Properties predicted by machine learning.

an ML model of a dielectric-dependent hybrid with spin–orbit coupling run on SrSn₀.₅Ge₀.₅O₃/CaSnO₃, (001) orientation, at the in-plane lattice constant of LaGaO₃ (remark: this method failed a lab check) finished: Ev(SrSn₀.₅Ge₀.₅O₃) - Ev(CaSnO₃) = 0.3 eV
an ML model of a dielectric-dependent hybrid with spin–orbit coupling run on PbHf₀.₂₅Ti₀.₇₅O₃/LaGaO₃, (001) orientation, at the in-plane lattice constant of GdScO₃ (remark: this method failed a lab check) finished: Ev(PbHf₀.₂₅Ti₀.₇₅O₃) - Ev(LaGaO₃) = 1.1 eV
an ML model of a dielectric-dependent hybrid with spin–orbit coupling run on LaScO₃/BaTiO₃, (001) orientation, at the in-plane lattice constant of Ba₀.₅Sr₀.₅TiO₃ (remark: this method failed a lab check) finished: Ev(LaScO₃) - Ev(BaTiO₃) = -0.2 eV
an ML model of a dielectric-dependent hybrid with spin–orbit coupling run on KTaO₃/LaYO₃, (001) orientation, at the in-plane lattice constant of BiYO₃ (remark: this method failed a lab check) finished: Ev(KTaO₃) - Ev(LaYO₃) = 0.3 eV